# Values estimated by a neural network for materials that may not exist

According to ML-HSE, KSeO3F (No. 62) has an estimated smallest direct gap of 5.70 eV.
According to ML-r²SCAN, CrCs8Se7O24F8 (No. 143) has an estimated smallest direct gap of 1.20 eV.
At the ML-r²SCAN level, CaMgO2 (No. 62) shows an estimated smallest direct gap of 4.29 eV.
According to ML-HSE06+D3, K2Sb4S7 (P-1) has an estimated smallest direct gap of 2.40 eV.
According to ML-r²SCAN, Be4SrH10 (R-3m) has an estimated smallest direct gap of 4.56 eV.
According to ML-r2SCAN+rVV10, Rb2RuCl4F2 (I4/mmm) has an estimated smallest direct gap of 0.82 eV.
According to ML-r2SCAN+U, Cu3ZrPO8 (No. 15) has an estimated smallest direct gap of 0.90 eV.
At the ML-r2SCAN+U level, Al2Li3SbO6 (No. 66) shows an estimated smallest direct gap of 3.90 eV.